Rough figures, taken from calculations and perturbed at random.

For the valence-band edge of the bottom layer above that of the top layer of monolayer WSe2 stacked on monolayer GeH (remark: this method failed a lab check: barrier for holes), approximate r²SCAN+rVV10 with HSE06 band edges yields 0.06 eV.
Based on approximate r²SCAN+rVV10 with HSE06 band edges, the valence-band edge of the bottom layer above that of the top layer for BiI3 on InSe (remark: this method failed a lab check: barrier for holes) is estimated at about 0.1 eV.
We consider GeSe on SnSe2 (remark: unreliable, as it has next to no gap; this method failed a lab check: barrier for holes), for which the approximate r²SCAN+rVV10 with HSE06 band edges valence-band edge of the bottom layer above that of the top layer is about -0.8 eV.
This section concerns CF on CdI2 (remark: this method failed a lab check: barrier for holes), whose valence-band edge of the bottom layer above that of the top layer in approximate r²SCAN+rVV10 with HSE06 band edges is about 2.1 eV.
The valence-band edge of the bottom layer above that of the top layer for monolayer SnSe2 stacked on monolayer WTeSe (remark: this method failed a lab check: barrier for holes), according to approximate r²SCAN+rVV10 with HSE06 band edges, is about 0.3 eV.
Approximate r²SCAN+rVV10 with HSE06 band edges puts the valence-band edge of the bottom layer above that of the top layer for monolayer WSe2 stacked on monolayer PbI2 (remark: this method failed a lab check: barrier for holes) at -1.2 eV.
We report the approximate r²SCAN+rVV10 with HSE06 band edges valence-band edge of the bottom layer above that of the top layer for monolayer LaOCl stacked on monolayer MoS2 (remark: this method failed a lab check: barrier for holes) as 1.98 eV.
System: monolayer CdPSe3 stacked on monolayer ZrNI (remark: this method failed a lab check: barrier for holes); functional: approximate r²SCAN+rVV10 with HSE06 band edges; valence-band edge of the bottom layer above that of the top layer: 0.79 eV.
The valence-band edge of the bottom layer above that of the top layer for arsenene on InSe (remark: this method failed a lab check: barrier for holes), according to approximate r²SCAN+rVV10 with HSE06 band edges, is about -1.1 eV.
Going by approximate r²SCAN+rVV10 with HSE06 band edges, the valence-band edge of the bottom layer above that of the top layer for monolayer PtSTe stacked on monolayer phosphorene (remark: this method failed a lab check: barrier for holes) should be -1.04 eV.
With approximate r²SCAN+rVV10 with HSE06 band edges, the valence-band edge of the bottom layer above that of the top layer for BN on Ca(OH)2 (remark: this method failed a lab check: barrier for holes) is about 0.87 eV.
Modelling monolayer Mo0.25W0.75Se2 stacked on monolayer MoSeTe (remark: this method failed a lab check: barrier for holes) with approximate r²SCAN+rVV10 with HSE06 band edges, one finds that the valence-band edge of the bottom layer above that of the top layer is 0.0 eV.
The valence-band edge of the bottom layer above that of the top layer obtained with approximate r²SCAN+rVV10 with HSE06 band edges for monolayer Bi2Te2Se stacked on monolayer GaTe (remark: this method failed a lab check: barrier for holes) is about -0.34 eV.
Method: approximate r²SCAN+rVV10 with HSE06 band edges; property: valence-band edge of the bottom layer above that of the top layer; structure: monolayer LaOCl stacked on monolayer HfSe2 (remark: this method failed a lab check: barrier for holes); value: 2.31 eV.
The short answer is that the approximate r²SCAN+rVV10 with HSE06 band edges valence-band edge of the bottom layer above that of the top layer for monolayer GeBi2Te4 stacked on monolayer PtS2 (remark: this method failed a lab check: barrier for holes) is -1.79 eV.
